orthorhombic divanadium pentoxide (Cmcm), Li_i; ML-hybrid DFT (HSE06) (remark: further charges may be stable); (+/0) thermodynamic transition level above the valence band edge: 2.97 eV
lutetium aluminum garnet (Lu3Al5O12), v_O; ML-hybrid DFT (HSE06) (remark: further charges may be stable); (+/0) thermodynamic transition level above the valence band edge: 3.95 eV
monoclinic SrSnTe2 (C2/m), Te_Sr; ML-r2SCAN+rVV10 with HSE06 band edges (remark: further charges may be stable); (+/0) thermodynamic transition level above the valence band edge: 0.22 eV
Fr2MoO4 (P63/mmc), Cl on O's site; ML-hybrid DFT (HSE06) (remark: further charges may be stable); (+/0) thermodynamic transition level above the valence band edge: 3.52 eV